Estimated by a model fitted to DFT

Calculations on a VP(10-10) [P6_3/mmc]/AgCd2GaS4(100) [Pmn2_1] junction with estimated r²SCAN+rVV10 (remark: this method failed a lab check: work of separation) yield an interfacial work of separation of 0.78 J m⁻².
Calculations on Pnma SrCaSi(001) on R-3c IrF3(01-12) with estimated r²SCAN+rVV10 yield an interfacial work of separation of 2.92 J m⁻².
With estimated r²SCAN+rVV10, we obtain for P63/mmc Re(10-10) on P4/mmm NbIr(100) an interfacial work of separation of 5 J m⁻².
Calculations on a ZrB2(11-20) [P6/mmm]/Rh(111) [Fm-3m] junction with estimated r²SCAN+rVV10 yield an interfacial work of separation of 5.1 J m⁻².
Calculations on a MgMoN2(10-10) [P6_3/mmc]/Pb3O4(110) [Pbam] junction with estimated r²SCAN+rVV10 yield an interfacial work of separation of 1.33 J m⁻².
Calculations on P21/c MoO2(10-1) on I4/mcm W5Si3(101) with estimated r²SCAN+rVV10 yield an interfacial work of separation of 2.69 J m⁻².
Calculations on Mg(0001) bonded to PbF2(111) (fluorite structure) with estimated r²SCAN+rVV10 (remark: this method failed a lab check: a work of adhesion's change between two substrates) yield an interfacial work of separation of 0.75 J m⁻².
With estimated r²SCAN+rVV10, we obtain for a Cr2AlC(0001) [P6_3/mmc]/La4Ti3O12(0001) [R-3] junction (remark: this method failed a lab check: work of separation) an interfacial work of separation of 1.67 J m⁻².